Q: What does ML-r2SCAN+rVV10 give for the Ti-terminated Ti2AlC(0001) (211 MAX type)–Au(001) interface (remark: this method failed a lab check)?
A: The ideal work of separation is 4.6 J/m².

Task: estimate the ML-r2SCAN+rVV10 result for the PbO(001) (litharge type)–Ti(0001) interface (remark: this method failed a lab check).
Answer: ideal work of separation 1.2 J/m²

Task: estimate the ML-r2SCAN+rVV10 result for the CoSi(001) (FeSi type)–Li(110) interface (remark: this method failed a lab check).
Answer: ideal work of separation 2.3 J/m²

Task: estimate the ML-r2SCAN+rVV10 result for the WO3(−101) (monoclinic tungsten trioxide type)–Ti(0001) interface (remark: this method failed a lab check).
Answer: ideal work of separation 3.9 J/m²

Task: estimate the ML-r2SCAN+rVV10 result for Rh(111) on Pd2Si(10−11) (Fe2P structure) (remark: this method failed a lab check).
Answer: ideal work of separation 3.5 J/m²

Task: estimate the ML-r2SCAN+rVV10 result for Al(001) on ZrN(001) (rock salt structure) (remark: this method failed a lab check).
Answer: ideal work of separation 1.8 J/m²

Task: estimate the ML-r2SCAN+rVV10 result for the Sc-terminated ScB2(11−21) (aluminium diboride type)–Ru(0001) interface (remark: this method failed a lab check).
Answer: ideal work of separation 3.3 J/m²

Task: estimate the ML-r2SCAN+rVV10 result for Ni(001) on NiGe(210) (MnP structure) (remark: this method failed a lab check).
Answer: ideal work of separation 3.3 J/m²

Q: What does ML-r2SCAN+rVV10 give for the YF3(111) (β-YF3 type)–Zn(0001) interface (remark: this method failed a lab check)?
A: The ideal work of separation is 0.4 J/m².

Task: estimate the ML-r2SCAN+rVV10 result for the PbO(001) (litharge type)–Zn(0001) interface (remark: this method failed a lab check).
Answer: ideal work of separation 0.4 J/m²

Task: estimate the ML-r2SCAN+rVV10 result for the B-terminated Mo2B(001) (CuAl2 type)–Ag(111) interface (remark: this method failed a lab check).
Answer: ideal work of separation 2.4 J/m²

Task: estimate the ML-r2SCAN+rVV10 result for the SnO(001) (litharge type)–RuAl(110) interface (remark: this method failed a lab check).
Answer: ideal work of separation 1.7 J/m²